Machine-learning estimates, not calculations

- monoclinic HfO2, boron-silicon pair (B_Hf–Si_Hf): ML-HSE (remark: shallow levels aren't counted) E_CBM - E(+1/+2) 5.19 eV